These calculated values have been blurred a little, so none is exact

With approximate r2SCAN, we obtain for Au migration by the interstitial mechanism in HfO2 [Pca21] (polar orthorhombic, charge +3) an energy barrier for diffusion (excluding formation) (along [0 0 1]) of 2.17 eV.